LiB10CS in P21/c, no. 14 | ML-DFT-r2SCAN | low-frequency dielectric constant: 10.1
Ga3FeO6 in Cmc21 | ML-r2SCAN+U and HSE06 | low-frequency dielectric constant: 11.3